Estimates, from a fitted model

For each compound: ML-estimated Debye θ [kelvin]; ML-estimated bulk modulus [GPa]; ML-estimated Vickers hardness H_V [gigapascals]
Sr2CuS3 300 59 2.62
CaCo$_{1.81}$Ni$_{0.05}$As$_2$ 270 68 4.63
Ge$_{12}$Ru$_4$Y 380 134 7.1
BaAgBi0.92O0.08 170 40.7 1.63
CrAs$_2$ 430 121 7.1
Cr$_{0.82}$Fe$_{0.18}$ 560 190 5.4
Co$_{0.7}$Rh$_{0.3}$SbAs (space group P2$_1$/c) 380 130 7.9
NdHWO$_5$ 340 91 4.95
La$_7$Ga$_{0.94}$Al$_{0.06}$O$_{12}$ 380 123 6.9
Sn$_3$MnLu$_5$ 230 77 3.80
V$_3$C 590 223 11.9
Sm0.06Ho0.94Ir0.92Sb 240 137 5.5
LaN3P 510 155 10.9
Pd$_6$Nd$_3$Si$_5$ 330 128 5.3
LaGeRh 230 96 4.24
YGa$_2$Ir$_2$ 220 154 5.7
PdAl$_2$ 360 123 5.1
CrAl$_{0.25}$Si$_{0.75}$ 590 153 9.2
Mg2SrAs2 350 48.6 4.19
Li$_2$Co 320 35.6 0.81
Mo$_5$GeSi$_2$ 530 240 11.1
ScPdAs 320 126 4.95
Cr$_2$LiO$_4$ 580 139 9.1
LuB2Fe 500 181 18.5
LuCl 190 38.3 2.32
Zr$_4$TePd$_2$ 210 121 5.3
Al2Y3C 390 82 4.99
Cu$_4$TlTb 270 104 3.12
MnNbFeNiRh 360 178 4.41
Re$_9$Li$_3$N$_{22}$ 430 207 12.9
LuNi$_{0.6528}$Se$_{0.0272}$Si$_{3.13}$ 470 117 8.1
SNiSi 520 129 8.6